Machine-learning estimates, not calculations

| formula | method | remark | work of separation per unit area [J/m^2] |
|---|---|---|---|
| Pm-3m TbMg(111) on P-3m1 CaMg2Sb2(0001) | estimated r²SCAN+rVV10 | this method failed a lab check: work of separation | 1.4 |